Surrogate-model predictions

| Formula | Space group | Case | Method | Result |
|---|---|---|---|---|
| β-Ga2O3 | - | C_i-K_i complex | estimated HSE06 | Fermi-level-dependent binding energy at mid-gap -0.42 eV |
| o-HfO2 | Pca21 | Ti_Hf substitutional defect as a nearest neighbour of an extra Cr atom between lattice sites | ML-predicted HSE06 | pair binding energy for a Fermi level at the host's own trapped hole's level 0.46 eV |
| monoclinic ZrO2 | - | Al on Zr's site next to Lu on Zr's site | surrogate HSE06 | fixed-charge binding energy (q = -2) 0.01 eV |
| HfSiO4 | I41/amd | complex of B replacing a Si atom and Ga replacing a Si atom | ML-predicted HSE06 | neutral-state association energy 0.92 eV |